Surrogate-model predictions

[ML-r2SCAN+rVV10] C54-structured TiSi₂(111)/Rh(111) interface (remark: this method has passed no lab check, and failed one on pairs that react): work of separation = 4.5 J m-2
[ML-r2SCAN+rVV10] hexagonal Tc(101̄1)/orthorhombic K₂Se₃(110) interface (remark: this method failed a lab check: work of separation): work of separation = 2.7 J m-2
[ML-r2SCAN+rVV10] cubic RbGeI₃(110)/cubic BaSnO₃(110) interface: work of separation = 0.7 J m-2
[ML-r2SCAN+rVV10] CsCl-type TbZn(110)/tetragonal HfO₂(100) interface (remark: this method failed a lab check: work of separation): work of separation = 2.2 J m-2
[ML-r2SCAN+rVV10] Pbcn Rh2O3(001) on Fd-3m C(110): work of separation = 3.7 J m-2
[ML-r2SCAN+rVV10] TiSi₂(010) (Cmcm)/cubic InAs(110) interface (remark: this method failed a lab check: work of separation): work of separation = 1.6 J m-2
[ML-r2SCAN+rVV10] cubic ZrB₁₂(110)/spinel MgSc₂S₄(110) interface (remark: this method failed a lab check: work of separation): work of separation = 1.7 J m-2
[ML-r2SCAN+rVV10] B-terminated TaB₂(0001)/Zn(0001) interface (remark: this method has passed no lab check, and failed one on pairs that react): work of separation = 1.6 J m-2
[ML-r2SCAN+rVV10] Sc(0001) on BaO-ended BaTiO3(001) (cubic perovskite structure) (remark: this method failed a lab check: a work of adhesion's change between two substrates): work of separation = 1.4 J m-2
[ML-r2SCAN+rVV10] monoclinic Hf₂Te(100)/rhombohedral InF₃(101̄4) interface (remark: this method failed a lab check: work of separation): work of separation = 2 J m-2
[ML-r2SCAN+rVV10] Fm-3m Co2FeSi(110) on Pnma ThS2(100) (remark: this method failed a lab check: work of separation): work of separation = 1.5 J m-2
[ML-r2SCAN+rVV10] orthorhombic Ir₂Si(100)/orthorhombic CuTe(001) interface: work of separation = 1.7 J m-2